F-doped Cu at 450 K / ML-r²SCAN / Gibbs free energy of grain boundary segregation: -1.0 eV
amorphous SiO2/HfO2 with a mixed-oxide dipole layer (75% Tc, 25% B) / ML-r²SCAN (remark: a learned potential made the glass; this method failed a lab check; the HfO2 is largely crystalline) / shift in threshold voltage: -0.22 V
monoclinic ScTaNb2C4 in P2/m, No. 10 / ML-r²SCAN / room-temperature resistivity: 27 μΩ-cm
Tl(10-10) contact to ML ZrS3 / ML-r2SCAN+rVV10 / work of adhesion W_adh for rigid separation: 0.4 J/m²
Os on 4H-SiC(000-1) / ML-r2SCAN with HSE06 band edges (remark: this method failed a lab check) / Φ_Bn: 1.1 eV
Si2OS3 in C2, (110) surface, from the bulk band edges / ML-r²SCAN / VBM depth below vacuum: 7.6 eV
ML MoTe2 channel with a SnO2 dielectric / ML-r2SCAN with hybrid band edges (remark: a learned potential made the glass; this method failed a lab check) / conduction-edge offset (SnO2 relative to MoTe2): -1.7 eV
(0001)-oriented trigonal Hf12N13 surface in P31m, No. 157 / ML-r²SCAN / electron work function: 4.9 eV
Ia-3 Dy2O3(110) on R-3 CrI3(0001) / ML-r2SCAN+rVV10 with HSE06 band edges (remark: 4f levels left out) / VBO (Dy2O3 relative to CrI3): -0.1 eV
tetragonal C5H12N8O8 in P4mm, No. 99 / ML-r²SCAN / bulk elastic modulus: 23 GPa
Pm-3m VIr3(100) on Pm-3n Nb3Au(110) / ML-r2SCAN+rVV10 (remark: this method failed a lab check) / ideal work of separation: 6.2 J/m²
Pb(111)/NbN(001) stack / ML-r2SCAN+rVV10 (remark: this method failed a lab check) / ideal work of separation: 1.0 J/m²
(001)-oriented tetragonal YRu2Si2 surface in I4/mmm, No. 139 / ML-r²SCAN / specific surface energy: 1.6 J/m²
rhombohedral C in R-3m, No. 166, dilute Co solute / ML-r2SCAN+rVV10 / ΔH_sol (elemental solute reference): 5.0 eV
Cu2As2O7 in C2/m / ML-r²SCAN / electronic part of the relative permittivity at the r²SCAN level: 4.0
tetragonal K2MgSnTe4 in I-42m, No. 121 / ML-r²SCAN / shear elastic modulus: 12 GPa